Compound & Space group & Functional & Band-gap shift per unit pressure [meV/GPa] \\
\hline
MgMnF4 & P21/c & ML-r2SCAN+U+rVV10 & 2 \\